Machine-learning estimates, not calculations

hexagonal WC(10-10)/cubic InTe(110) junction | ML-estimated r2SCAN+rVV10 | interfacial work of separation 1.18 J/m²
hexagonal MoN(11-20)/cubic Mg2Sn(111) junction | ML-estimated r2SCAN+rVV10 (remark: this method failed a lab check: work of separation) | interfacial work of separation 1.86 J/m²
P63/mmc K3Bi(0001) on R-3c LaAlO3(0001) | ML-estimated r2SCAN+rVV10 | interfacial work of separation 0.79 J/m²
I4/mmm NbPd3(112) on R-3c LaAlO3(0001) | ML-estimated r2SCAN+rVV10 (remark: this method failed a lab check: work of separation) | interfacial work of separation 1.59 J/m²
tetragonal MnGa(001)/cubic NbRuSb(100) junction | ML-estimated r2SCAN+rVV10 (remark: this method failed a lab check: work of separation) | interfacial work of separation 3.02 J/m²
Hf(0001)/MnP-structured IrSi(011) interface | ML-estimated r2SCAN+rVV10 (remark: this method has passed no lab check, and failed one on pairs that react) | interfacial work of separation 4.4 J/m²
Pnma Ni2Si(001) on I4/m Hf5Te4(110) | ML-estimated r2SCAN+rVV10 | interfacial work of separation 2.08 J/m²
cubic Fe(110)/cubic TiIr3(111) junction | ML-estimated r2SCAN+rVV10 | interfacial work of separation 5.15 J/m²
orthorhombic KO(111)/orthorhombic SrSi6N8(010) junction | ML-estimated r2SCAN+rVV10 | interfacial work of separation 0.53 J/m²
hexagonal TaB2(10-12)/cubic Al(100) junction | ML-estimated r2SCAN+rVV10 | interfacial work of separation 3.01 J/m²
rhombohedral PtCoO2(0001)/cubic ZrMo2(110) junction | ML-estimated r2SCAN+rVV10 | interfacial work of separation 6.79 J/m²
In(101)/Si-terminated W5Si3-structured Mo5Si3(110) interface | ML-estimated r2SCAN+rVV10 (remark: this method has passed no lab check, and failed one on pairs that react) | interfacial work of separation 1.47 J/m²